Neural-network predictions for materials that may not exist.

Calculations on spinel zinc rhodium oxide (100) with a rhombohedral NaInSe₂(101̄4) overlayer with ML-r2SCAN+rVV10 with HSE06 band edges yield a VBM of NaInSe₂ relative to ZnRh₂O₄ of 0.00 eV. Calculations on amorphous Bi₃₈Ge₃₆S₂₆ with ML-r2SCAN with HSE06's shift (remark: a learned potential made the glass; this method failed a lab check) yield a predicted Eg (Tauc) of 0.48 eV. With ML-r2SCAN, we obtain for Zn(NH₃)CO₃ [P1, triclinic] a hole effective mass mh* of 4.9 m_e. With ML-HSE06, we obtain for MnSi₂SnSe₆S [C2, monoclinic] a predicted bandgap energy of 1.61 eV. With ML-r2SCAN, we obtain for AlFePd3 [P6/mmm] a rigidity modulus of 52 GPa. With ML-r2SCAN, we obtain for the (001) surface of Y2Ru2Pt4B [P4/mmm] a surface energy σ of 2.03 J/m². Calculations on a (112̄0)-oriented surface of AlZr₂ [P6₃/mmc, hexagonal] with ML-r2SCAN yield a WF of 4.14 eV. With ML-r2SCAN+rVV10, we obtain for GaIn₂LiAs₂Te₂ [C2/c, monoclinic] a K0 of 41.2 GPa.